According to an ML model of an independent-particle absorption spectrum (r2SCAN+rVV10, shifted to HSE06's gap), ZnGeTe2 (Pnma, No. 62) has a refractive index at 589 nm of 4.37. At the ML-r2SCAN+U shifted to the HSE06 gap level, ZrMn9Pb2O24 (P21) shows a refractive index at 589 nm of 2.64. At the ML-r2SCAN shifted to the HSE06 gap level, Zn2Li2AsP (P-3m1, No. 164) shows a refractive index at 589 nm of 3.58. According to ML-r2SCAN+U shifted to the HSE06 gap, SnMnH6 (R-3, No. 148) has a refractive index at 589 nm of 2.51. According to ML-r2SCAN shifted to the HSE06 gap, NiRbF4 (C2/c, No. 15) has a refractive index at 589 nm of 1.70. At the ML-r2SCAN shifted to the HSE06 gap level, TiMgO3 (Cc, No. 9) shows a refractive index at 589 nm of 2.14. According to ML-r2SCAN+rVV10 shifted to the HSE06 gap, C8H14MgBr4O8 (P21/c, No. 14) has a refractive index at 589 nm of 1.69. At the ML-r2SCAN+rVV10 shifted to the HSE06 gap level, Ti8H8Cl2CuBr4O8 (C2/c) shows a refractive index at 589 nm of 2.21. According to ML-r2SCAN+rVV10 shifted to the HSE06 gap, NaFr3Br4 (Cmmm, No. 65) has a refractive index at 589 nm of 1.70. At the ML-r2SCAN+U+rVV10 shifted to the HSE06 gap level, TcRb2OCl5 (I4mm, No. 107) shows a refractive index at 589 nm of 1.91. According to ML-r2SCAN+rVV10 shifted to the HSE06 gap, SnNa2Cs2I3Br3 (P-4m2, No. 115) has a refractive index at 589 nm of 2.15. At the ML-r2SCAN shifted to the HSE06 gap level, K2GdAu4SeF15 (Cc) shows a refractive index at 589 nm of 1.72. At the ML-r2SCAN+rVV10 shifted to the HSE06 gap level, ReSb3O5F12 (P21, No. 4) shows a refractive index at 589 nm of 1.68. At the ML-r2SCAN+rVV10 shifted to the HSE06 gap level, C10H10CdS4N2 (P-1) shows a refractive index at 589 nm of 1.94. At the ML-r2SCAN shifted to the HSE06 gap level, CuCaF5 (Imma, No. 74) shows a refractive index at 589 nm of 1.66. According to ML-r2SCAN shifted to the HSE06 gap, Ba(NO2)2·H2O (P65, No. 170) has a refractive index at 589 nm of 1.66.